Estimated by a model fitted to DFT

1. 4H-SiC (P63mc), As on Si's site next to Pd on C's site: ML-HSE06 (remark: shallow levels aren't counted) (1+/0) donor level above the valence band 1.39 eV
2. 2H-WSe2 (P63/mmc), C on Se's site next to Ge on W's site: surrogate HSE06 pair binding energy for (C_Se–Ge_W)[2-] from C_Se[1-] + Ge_W[1-] (> 0 is attractive) -0.01 eV
3. monoclinic IGZO (P2/m), Be-Y pair (Be_Zn–Y_Zn), an ordered alloy: ML-HSE06 pair binding energy for EF at the CBM (> 0 is attractive) 0.23 eV
4. zinc-blende gallium antimonide, F-Nb pair (F_Sb–Nb_Ga): ML-HSE06 (remark: shallow levels aren't counted) (0/2-) transition level below the conduction band 0.12 eV
5. monoclinic hafnium oxide, Be-F pair (Be_Hf–F_O): ML-HSE06 (remark: shallow levels aren't counted) (1+/1-) transition level above the valence band 1.13 eV
6. 2H-molybdenum disulfide (P6₃/mmc), Mg-Re pair (Mg_Mo–Re_Mo): estimated HSE06 (remark: shallow levels aren't counted) (1-/2-) double acceptor level above the valence band 0.9 eV
7. wurtzite gallium nitride, Lu-vacancy pair (Lu_Ga–V_Ga): ML-predicted HSE06 pair binding energy for neutral defects (> 0 is attractive) 0.48 eV
8. C (Fd-3m), F on C's site next to a vacancy of C: surrogate HSE06 pair binding energy for (F_C–V_C)[2+] from F_C[2+] + V_C[0] (> 0 is attractive) 5.39 eV
9. bixbyite scandium oxide (Ia3̄), Ge diffusing interstitially, q=+4: ML-r2SCAN migration barrier 2.06 eV
10. monoclinic zirconia (P2₁/c), I-Sr pair (I_O–Sr_Zr): surrogate HSE06 pair binding energy for neutral defects (> 0 is attractive) 4.51 eV
11. zinc-blende ZnS (F-43m), Se on S's site next to interstitial H: ML-HSE06 pair binding energy for neutral defects (> 0 is attractive) 0.12 eV
12. periclase (magnesium oxide), Mn-Sc pair (Mn_Mg–Sc_Mg): ML-estimated HSE06 (remark: shallow levels aren't counted) (3+/2+) triple donor level above the valence band 1.08 eV
13. zinc-blende SiGe (F-43m), interstitial Cu next to interstitial H, an ordered alloy: ML-HSE06 pair binding energy for (Cuᵢ–Hᵢ)[0] from Cuᵢ[1+] + Hᵢ[1-] (> 0 is attractive) 0.9 eV
14. zinc-blende ZnTe, N-O pair (N_Te–O_Te): ML-HSE06 pair binding energy for EF at the CBM (> 0 is attractive) 0.09 eV
15. rutile titanium dioxide (P4₂/mnm), In-Sc pair (In_Ti–Sc_Ti): ML-predicted HSE06 pair binding energy for Fermi level at the host's own trapped hole's level (> 0 is attractive) 0.35 eV
16. wurtzite AlN (P63mc), Lu on Al's site next to Ta on Al's site: ML-HSE06 pair binding energy for (Lu_Al–Ta_Al)[0] from Lu_Al[0] + Ta_Al[0] (> 0 is attractive) 0.44 eV
17. beta-Ga2O3 (C2/m), Sc on Ga's site next to interstitial H: ML-predicted HSE06 pair binding energy for Fermi level at the host's own trapped hole's level (> 0 is attractive) 0.09 eV
18. rutile tin dioxide (P4₂/mnm), In-Cl pair (In_Sn–Clᵢ): surrogate HSE06 (remark: shallow levels aren't counted) (1+/0) donor level above the valence band 0.76 eV
19. BeO (P63mc), As migration by the vacancy mechanism, wurtzite, on O's site, paired with a vacancy of O, charge +1: ML-predicted r2SCAN migration barrier 3.67 eV
20. monoclinic ordered Hf₀.₅Zr₀.₅O₂ (Pc), Sr-Te pair (Sr_Hf–Te_O), an ordered alloy: ML-predicted HSE06 pair binding energy for neutral defects (> 0 is attractive) 3.03 eV
21. rutile germanium dioxide, Cu-Ge pair (Cu_Ge–Ge_O): ML-HSE06 pair binding energy for (Cu_Ge–Ge_O)[3-] from Cu_Ge[3-] + Ge_O[0] (> 0 is attractive) 1.18 eV
22. diamond-cubic silicon (Fd3̄m), diffusion of the Co_Si-V_Si complex, q=+1: ML-predicted r2SCAN migration barrier 1.23 eV
23. zircon (ZrSiO₄), Hf-vacancy pair (Hf_Zr–V_Zr): ML-HSE06 pair binding energy for EF at midgap (> 0 is attractive) 0.11 eV
24. rhombohedral perovskite lanthanum aluminate, Ge-Zn pair (Ge_La–Zn_Al): surrogate HSE06 pair binding energy for (Ge_La–Zn_Al)[4-] from Ge_La[3-] + Zn_Al[1-] (> 0 is attractive) -0.19 eV
25. B4 zinc oxide, C-Cu pair (C_Zn–Cu_Zn): estimated HSE06 pair binding energy for EF at the CBM (> 0 is attractive) 0.8 eV
26. antiferrodistortive strontium titanate, Ga-S pair (Ga_Ti–S_O): ML-HSE06 pair binding energy for (Ga_Ti–S_O)[5+] from Ga_Ti[1-] + S_O[6+] (> 0 is attractive) 1 eV
27. alpha-alumina (R3̄c), Hf-Li pair (Hf_Al–Li_Al): ML-estimated HSE06 pair binding energy for (Hf_Al–Li_Al)[2+] from Hf_Al[1+] + Li_Al[1+] (> 0 is attractive) 0.08 eV
28. CuAu-I ordered In₀.₅Ga₀.₅As (P4̄m2), Ca-Nb pair (Ca_Ga–Nb_In), an ordered alloy: ML-estimated HSE06 pair binding energy for (Ca_Ga–Nb_In)[1-] from Ca_Ga[1-] + Nb_In[0] (> 0 is attractive) 0.11 eV
29. diamond-cubic germanium, B-C pair (B_Ge–Cᵢ): ML-predicted HSE06 (remark: shallow levels aren't counted) (0/1-) acceptor level above the valence band 0.52 eV
30. fluorite-type calcium fluoride (Fm3̄m), Ta diffusing interstitially, q=+3: ML-estimated HSE06 migration barrier 2.36 eV
31. zinc-blende indium phosphide, Ca-F pair (Ca_In–Fᵢ): ML-predicted HSE06 pair binding energy for EF at the VBM (> 0 is attractive) 0.77 eV
32. h-boron nitride (P6₃/mmc), O-Ti pair (O_N–Ti_B): ML-HSE06 pair binding energy for (O_N–Ti_B)[1+] from O_N[1+] + Ti_B[0] (> 0 is attractive) 1.34 eV